Calculated results with some random noise added

approximate HSE06 hybrid DFT gives a defect pair of strontium on the hafnium site and nitrogen on the oxygen site in monoclinic HfO2 in P21/c, monoclinic (remark: N_O–Sr_Hf(0) has rearranged away from the named sites; the host may rearrange around N_O–Sr_Hf(0)) a transition level above valence band (0/-1) of 2.09 eV.